A fitted model's guesses for materials that may not exist:

[ML-r2SCANh] YScPt2Sb2 (Pm): predicted E_g = 0.96 eV
[ML-r2SCAN] amorphous Hf–Te–Al–O (27.3 at.% Hf, 4 at.% Te, 2.4 at.% Al and 66.3 at.% O) (remark: a learned potential made the glass): total dielectric constant (electronic + ionic) = 18.1
[ML-HSE06] ordered MgSe0.8S0.2 (Immm), (1 1 0) surface, from the bulk band edges: ionization energy = 5.53 eV
[ML-r2SCAN] Cu3GeO2(PO4)2 (P21/m), neutral V_{O} center, O-rich: E_form = 3.19 eV